Estimated by a model fitted to DFT

Calculations on lithium replacing aluminum adjacent to the chlorine interstitial (Li_Al–Cl_i) in alpha-aluminum oxide with estimated HSE06 yield a binding energy (positive if they attract) (between neutral defects) of 4.09 eV.
Calculations on lanthanum replacing hafnium adjacent to sodium replacing zirconium (LaHf–NaZr) in ordered Hf0.5Zr0.5O2 (Pc, No. 7) (an ordered alloy) with surrogate HSE06 (remark: shallow levels aren't counted) yield a transition level above valence band (+2/+1) of 0.54 eV.
Calculations on interstitial tantalum (Ta_i) diffusion in gallium nitride (neutral charge state) with ML-estimated HSE06 yield a migration barrier of 1.41 eV.
With ML-predicted HSE06, we obtain for Cd on B's site next to W on B's site in BN (F-43m) a binding energy (positive if they attract) (Cd_B(-1) + W_B(+3) → Cd_B–W_B(+2)) of 2.2 eV.
With estimated HSE06, we obtain for boron replacing hafnium adjacent to chlorine replacing oxygen (BHf–ClO) in hafnon (hafnium silicate) a binding energy (positive if they attract) (Fermi level at mid-gap) of 2.17 eV.
With surrogate HSE06, we obtain for titanium replacing silicon adjacent to the chlorine interstitial (Ti_Si–Cl_i) in 4H-silicon carbide a binding energy (positive if they attract) (between neutral defects) of 1.71 eV.
With surrogate HSE06, we obtain for aluminum replacing gallium adjacent to nitrogen replacing arsenic (AlGa–NAs) in gallium arsenide a binding energy (positive if they attract) (Al_Ga(0) + N_As(0) → Al_Ga–N_As(0)) of 0.27 eV.
With ML-estimated HSE06, we obtain for Lu on Ga's site next to interstitial O in zinc-blende GaP (F-43m) a binding energy (positive if they attract) (Lu_Ga(0) + O_i(0) → Lu_Ga–O_i(0)) of 0.36 eV.
With ML-predicted HSE06, we obtain for silicon replacing tin adjacent to titanium replacing tin (SiSn–TiSn) in rutile tin dioxide (remark: shallow levels aren't counted) a transition level above valence band (+1/0) of 0.73 eV.
With ML-predicted HSE06, we obtain for N on O's site next to interstitial Cl in MgO (Fm-3m) (remark: shallow levels aren't counted) a transition level above valence band (+4/+2) of 0.19 eV.
With ML-predicted HSE06, we obtain for aluminum replacing gallium adjacent to tantalum replacing gallium (AlGa–TaGa) in gallium antimonide a binding energy (positive if they attract) (Fermi level at mid-gap) of 0.02 eV.
With ML-estimated HSE06, we obtain for germanium replacing silicon adjacent to phosphorus replacing silicon (GeSi–PSi) in low quartz (silica) a binding energy (positive if they attract) (Fermi level at the valence band's top) of 0.09 eV.